Surrogate-model predictions

Q: What does ML-predicted HSE give for the complex formed by a C interstitial defect and a substitutional Ti impurity at the Ga site in β-gallium(III) oxide (remark: shallow levels aren't counted)?
A: The ε(+2/+1) − E<sub>v</sub> is 2.61 eV.

Q: What does estimated HSE give for the complex formed by a Fe interstitial defect and a substitutional P impurity at the N site in wurtzite gallium nitride (remark: shallow levels aren't counted)?
A: The ε(+2/+1) − E<sub>v</sub> is 1.14 eV.

Task: estimate the ML-HSE result for the complex formed by a Co interstitial defect and Ag at a substitutional site in diamond cubic silicon (space group Fd-3m) (remark: shallow levels aren't counted).
Answer: ε(0/−1) − E<sub>v</sub> 0.8 eV

Q: What does ML-HSE give for the complex formed by a substitutional Y impurity at the In site and a substitutional S impurity at the O site in cubic indium(III) oxide (remark: shallow levels aren't counted)?
A: The ε(+4/+2) − E<sub>v</sub> is 0.87 eV.

Q: What does estimated HSE give for the complex formed by a Fe interstitial defect and a Co interstitial defect in cubic boron arsenide (remark: shallow levels aren't counted)?
A: The ε(+2/+1) − E<sub>v</sub> is 0.38 eV.

Task: estimate the estimated HSE result for the complex formed by a substitutional Mg impurity at the Hf site and a substitutional Lu impurity at the Hf site in monoclinic hafnia (space group P2<sub>1</sub>/c) (remark: shallow levels aren't counted).
Answer: ε(+2/+1) − E<sub>v</sub> 0.17 eV

Task: estimate the estimated HSE result for the complex formed by a substitutional Ti impurity at the Ga site and a substitutional Fe impurity at the In site in CuAu-I ordered In<sub>0.5</sub>Ga<sub>0.5</sub>As (space group P-4m2) (ordered alloy) (remark: shallow levels aren't counted).
Answer: ε(+1/0) − E<sub>v</sub> 0.12 eV

Q: What does surrogate HSE give for the complex formed by a Co interstitial defect and Bi at a substitutional site in diamond-cubic germanium (remark: shallow levels aren't counted)?
A: The ε(+2/0) − E<sub>v</sub> is 0.63 eV.

Task: estimate the surrogate HSE result for the complex formed by a C interstitial defect and a substitutional In impurity at the B site in h-boron nitride (remark: shallow levels aren't counted).
Answer: ε(−1/−2) − E<sub>v</sub> 4.21 eV

Q: What does ML-predicted HSE give for the complex formed by a Cr interstitial defect and a substitutional Sn impurity at the Ge site in zincblende Si<sub>0.5</sub>Ge<sub>0.5</sub> (space group F-43m) (ordered alloy) (remark: shallow levels aren't counted)?
A: The ε(+1/0) − E<sub>v</sub> is 0.83 eV.

Q: What does ML-estimated HSE give for the complex formed by a Cu interstitial defect and a substitutional Li impurity at the Mg site in magnesium oxide (space group Fm-3m) (remark: shallow levels aren't counted)?
A: The ε(+2/+1) − E<sub>v</sub> is 0.59 eV.

Task: estimate the ML-estimated HSE result for C on Zr's site next to Sc on Zr's site in monoclinic ZrO2 (space group P21/c) (remark: shallow levels aren't counted).
Answer: ε(+1/0) − E<sub>v</sub> 0.8 eV

Task: estimate the surrogate HSE result for the complex formed by a substitutional C impurity at the Ga site and a substitutional As impurity at the Ga site in cubic gallium antimonide (remark: shallow levels aren't counted).
Answer: ε(+2/+1) − E<sub>v</sub> 0.13 eV

Q: What does ML-predicted HSE give for the complex formed by a N interstitial defect and a K interstitial defect in cubic diamond (carbon) (remark: shallow levels aren't counted)?
A: The ε(+2/+1) − E<sub>v</sub> is 0.08 eV.

Q: What does ML-estimated HSE give for the complex formed by a substitutional Bi impurity at the Si site and a substitutional Bi impurity at the Si site in 4H-silicon carbide (space group P6<sub>3</sub>mc) (remark: shallow levels aren't counted)?
A: The ε(0/−2) − E<sub>v</sub> is 2.74 eV.

Task: estimate the surrogate HSE result for the complex formed by a substitutional Re impurity at the Zn site and a substitutional Ge impurity at the Zn site in wurtzite zinc oxide (remark: shallow levels aren't counted).
Answer: ε(+2/+1) − E<sub>v</sub> 2.04 eV

Task: estimate the ML-predicted HSE result for Cd on Al's site next to Sc on Al's site in wurtzite AlN (space group P63mc) (remark: shallow levels aren't counted).
Answer: ε(0/−1) − E<sub>v</sub> 0.95 eV

Task: estimate the ML-predicted HSE result for Sb on La's site next to interstitial Cr in hexagonal La2O3 (space group P-3m1) (remark: shallow levels aren't counted).
Answer: ε(+4/+2) − E<sub>v</sub> 2.5 eV

Q: What does surrogate HSE give for the complex formed by a substitutional Mo impurity at the La site and a substitutional Hf impurity at the Al site in rhombohedral perovskite LAO (remark: shallow levels aren't counted)?
A: The ε(−1/−2) − E<sub>v</sub> is 5.26 eV.

Task: estimate the ML-predicted HSE result for La on Zn's site next to interstitial K in zinc-blende ZnSe (space group F-43m) (remark: shallow levels aren't counted).
Answer: ε(+2/0) − E<sub>v</sub> 2.38 eV

Task: estimate the estimated HSE result for the complex formed by a substitutional Na impurity at the Sn site and a substitutional C impurity at the O site in α-tin monoxide (space group P4/nmm) (remark: shallow levels aren't counted).
Answer: ε(+5/+4) − E<sub>v</sub> 0.3 eV

Task: estimate the ML-estimated HSE result for the complex formed by a substitutional Re impurity at the Sn site and a substitutional Nb impurity at the Sn site in rutile tin dioxide (space group P4<sub>2</sub>/mnm) (remark: shallow levels aren't counted).
Answer: ε(+4/+3) − E<sub>v</sub> 1.44 eV

Task: estimate the ML-estimated HSE result for the complex formed by a Zn vacancy and a substitutional Nb impurity at the Zn site in cubic zinc sulphide (remark: shallow levels aren't counted).
Answer: ε(+1/−1) − E<sub>v</sub> 0.58 eV

Q: What does surrogate HSE give for the complex formed by a Fe interstitial defect and a N vacancy in beta-silicon nitride (remark: shallow levels aren't counted)?
A: The ε(−1/−2) − E<sub>v</sub> is 4.66 eV.

Task: estimate the estimated HSE result for the complex formed by a substitutional Nb impurity at the Al site and a substitutional Ga impurity at the Al site in α-aluminum oxide (space group R-3c) (remark: shallow levels aren't counted).
Answer: ε(0/−1) − E<sub>v</sub> 6.87 eV

Task: estimate the ML-predicted HSE result for the complex formed by an As vacancy and an As-on-Ga antisite defect in zincblende gallium arsenide (space group F-43m) (remark: shallow levels aren't counted).
Answer: ε(+2/+1) − E<sub>v</sub> 0.16 eV

Task: estimate the ML-estimated HSE result for the complex formed by a Te vacancy and a substitutional Ti impurity at the Zn site in zinc telluride (space group F-43m) (remark: shallow levels aren't counted).
Answer: ε(+2/0) − E<sub>v</sub> 1 eV

Q: What does estimated HSE give for Al on Si's site next to Re on Hf's site in HfSiO4 (space group I41/amd) (remark: shallow levels aren't counted)?
A: The ε(+2/+1) − E<sub>v</sub> is 2.12 eV.

Task: estimate the ML-predicted HSE result for the complex formed by a native P interstitial and a substitutional In impurity at the Ga site in zincblende gallium phosphide (space group F-43m) (remark: shallow levels aren't counted).
Answer: ε(+2/+1) − E<sub>v</sub> 0.12 eV

Task: estimate the estimated HSE result for the complex formed by a Ni interstitial defect and a Li interstitial defect in anatase (titanium dioxide) (remark: shallow levels aren't counted).
Answer: ε(+2/+1) − E<sub>v</sub> 3.14 eV

Q: What does ML-estimated HSE give for C on O's site next to Nb on Sc's site in cubic Sc2O3 (space group Ia-3) (remark: shallow levels aren't counted)?
A: The ε(+6/+4) − E<sub>v</sub> is 2.14 eV.

Q: What does ML-HSE give for the complex formed by a Li interstitial defect and a C interstitial defect in 2H-tungsten diselenide (remark: shallow levels aren't counted)?
A: The ε(+3/+2) − E<sub>v</sub> is 0.27 eV.